Crystal; Symmetry; System; Functional; Remark; Result
CdGaPSe; R3m; Co_Ga defect; ML-r2SCAN+rVV10 with HSE06 band edges; further charges may be stable; transition level above valence band (0/-1) 0.44 eV
SrClF5; P-1; -; ML-PBE0; -; electronic permittivity 2.14
Zn0.41W0.31Si0.28O1.9 glass; -; -; ML-r²SCAN; a learned potential made the glass; static dielectric constant 8.5
Ce(001)/Pt2Si(112) stack; -; -; ML-r2SCAN+rVV10; this method failed a lab check; work of separation 3.54 J/m²
KRbYPuScS6; C2/m; -; ML-r2SCAN+rVV10; -; hole mass 1.95 m_e
SrMg11Ag; C2/m; -; ML-r²SCAN; -; plasma frequency 4.86 eV
MnCO3; P212121; -; ML-r²SCAN; -; hole mass 9.1 m_e
orthorhombic Ag3Sn(001) on top of rhombohedral AlF3(10-11); -; -; ML-r2SCAN+rVV10 with HSE06 band edges; this method failed a lab check; electron barrier 2.32 eV
4H-SiC covered by a-La2Ba2O5; -; -; ML-r2SCAN with hybrid band edges; "a learned potential made the glass; this method failed a lab check"; electron barrier -0.32 eV
AlGaSb (Al fraction 0.9375)/In0.6875Ga0.3125As0.125Sb0.875 heterostructure, pseudomorphic on GaSb(001); -; -; ML-HSE06+SOC; this method failed a lab check; electron barrier from the first layer into the second -0.79 eV
C10H7N5O2; Cc; -; an ML model of an optimally tuned hybrid with spin-orbit coupling; -; estimated band gap 4.28 eV
CaHfO3/SrTiO3 heterostructure, pseudomorphic on KSbO3(001); -; -; an ML model of a dielectric-dependent hybrid+SOC; this method failed a lab check; hole barrier from the first layer into the second -0.68 eV
Sc5Co2GePRh2; P-31c; -; ML-r²SCAN; -; plasma frequency 2.45 eV
In0.375Ga0.625As0.8125Sb0.1875/InP heterostructure, pseudomorphic on Si0.75Ge0.25(001); -; -; ML-HSE06+SOC; this method failed a lab check; electron barrier from the first layer into the second 0.09 eV
CuAl3P2Se2; P-4m2; C_Se defect; ML-r2SCAN with HSE06 band edges; further charges may be stable; transition level above valence band (0/-1) 0.55 eV
HgCdO2; C2/m; (1 0 0) surface plane, from the bulk band edges; ML-HSE; -; ionization potential 6.48 eV